ML-r²SCAN+U predicts that HP(SeO₄)₂ (P3̄m1, trigonal) has a valence-band density-of-states effective mass of 7.5 m_e. ML-r²SCAN+rVV10 predicts that Zn₆Sn₂GeAs₁₂ (Pnma, orthorhombic) has a valence-band density-of-states effective mass of 0.94 m_e.